## Mg2Cu5PdB2 (P4/mbm)
ML-r2SCAN results
resistivity times mean free path along worst axis: 19.7 ×10⁻¹⁶ Ω m²

## Ag12AsP7O32 (Pbam)
ML-r2SCAN results
hole mass (along c): 5.7 m_e

## CsSiTe7As5 (Cmm2)
ML-HSE06 results
reflectance below the gap: 0.273

## TlScO2Se (P21/m)
ML-r2SCAN results
highest polar longitudinal frequency: 631 cm-1

## Mg3Ir2PtIn3 (P-62m)
ML-r2SCAN results
interband ε2 (0.5 eV): 76

## Ca2CoAs2 (C2/m)
ML-r2SCAN results
Poisson ratio: 0.228

## SrSe (100)/AgCu2PS4 (110)
ML-r2SCAN+rVV10 with HSE06 band edges results
conduction offset (film less substrate): 0.64 eV

## AuMg2As2 (P-3m1)
ML-r2SCAN+rVV10 results
states at Fermi level with spin-orbit coupling: 0.396 per eV per atom